Estimated by a model fitted to DFT

ML-predicted HSE06 run on alpha-quartz O2Si, substitutional Se on the O site complexed with interstitial F finished: pairing energy (> 0 is attractive) for Se_O^• + F_i^• ⇌ (Se_O–F_i)^•• = 2.69 eV
surrogate HSE06 run on 2H-AlN, substitutional As on the Al site complexed with substitutional Zn on the Al site finished: pairing energy (> 0 is attractive) for As_Al^•• + Zn_Al′ ⇌ (As_Al–Zn_Al)^• = 1.19 eV
estimated r2SCAN run on Al2O3 (R-3c), diffusion of interstitial N, corundum, -1 charge state finished: migration barrier = 1.75 eV
ML-predicted HSE06 run on HfO4Zr (Pc), substitutional Al on the Zr site complexed with a Zr vacancy, an ordered alloy finished: pairing energy (> 0 is attractive) for neutral defects = 1.13 eV
estimated HSE06 run on 3C-CSi, substitutional Al on the C site complexed with substitutional Zn on the Si site (remark: shallow levels aren't counted) finished: (1-/2-) thermodynamic transition level above the valence band edge = 2.12 eV
estimated HSE06 run on m-HfO2, O vacancy complexed with interstitial Be finished: pairing energy (> 0 is attractive) for V_O′ + Be_i′ ⇌ (V_O–Be_i)′′ = 1.51 eV
surrogate HSE06 run on hexagonal La2O3 (P-3m1), Mg on La's site next to P on O's site finished: pairing energy (> 0 is attractive) for Mg_La′ + P_O^••••• ⇌ (Mg_La–P_O)^•••• = 2.4 eV
ML-HSE06 run on zincblende CdTe (F-43m), substitutional Cu on the Cd site complexed with substitutional Cu on the Cd site finished: pairing energy (> 0 is attractive) for Cu_Cd′ + Cu_Cd′ ⇌ (Cu_Cd–Cu_Cd)′′ = -0.3 eV
ML-HSE06 run on monoclinic Ga2O3, substitutional Te on the O site complexed with an O vacancy finished: pairing energy (> 0 is attractive) for Fermi level at the host's own trapped hole's level = -1.37 eV
ML-estimated HSE06 run on zincblende AsGa, substitutional Te on the As site complexed with interstitial K finished: pairing energy (> 0 is attractive) for EF at midgap = -0.33 eV